{"formula": "TaS2", "sg": "R-3m", "case": "(01-18) surface", "xc": "ML-r2SCAN+rVV10", "work function Φ [eV]": 5.1}